compound; space group; case; functional; remark; result
Ti2Co; I4/mmm; one cobalt and one titanium atom with their lattice sites swapped, charge: 0; ML-r2SCAN meta-GGA; -; swap energy ΔE_swap for two nearby atoms 1.80 eV
KNaSb2Cl8; I-4; -; ML-r²SCAN+rVV10; -; hole mass 3.7 m_e
ZnAl2GeSe6; P2; -; ML-r²SCAN+rVV10; -; bulk modulus K 36.8 GPa
SnSe monolayer supported on Td-MoTe2; -; -; ML-r²SCAN+rVV10 with HSE06 band edges; this method failed a lab check; barrier height ΦBn 1.36 eV
Ba6Ca3Mg6W5O30; P21/m; (012) surface; ML-r2SCAN meta-GGA; -; surface energy γ 1.15 J/m2
CrP2/Si(110) contact; -; -; ML-r2SCAN meta-GGA; -; interface energy per unit area 1.21 J/m2
Mo3Si on F-terminated diamond(110); -; -; ML-r2SCAN meta-GGA; -; interface energy per unit area -2.33 J/m2
amorphous 46.2Ga2O3·24.8Sc2O3·29.1TiO2; -; -; an ML model of a learned potential; -; ρ_mass 4.21 g/cc
KCd2InS4; I-42m; -; ML-r2SCAN meta-GGA; -; bulk modulus K 38.6 GPa
tetragonal CrO2(100)/TiO2(101) [P42/mnm] interface; -; -; ML-r²SCAN+rVV10 with HSE06 band edges; this method failed a lab check; barrier height ΦBn 2.01 eV
ScGe2Pt; Fm-3m; neutral V_Sc, Sc-rich; ML-r2SCAN meta-GGA; -; defect formation energy 1.96 eV
SrSnTeO6; P312; Sb_Sn; ML-HSE06 hybrid DFT; further charges may be stable; (0/-) defect level above the top of the valence band 4.01 eV